Neural-network predictions for materials that may not exist:

ML-r2SCAN+rVV10 gives Si₃₃C₁₇N₃₆O₁₄ glass (at.%, density 2.791 g/cm³) (remark: a learned potential made the glass) a formation energy per atom of -1.08 eV atom⁻¹.

ML-r2SCAN gives glassy Fe₆₄Ta₁₉P₁₇ (at.%) (remark: a learned potential made the glass) a formation energy per atom of -0.12 eV atom⁻¹.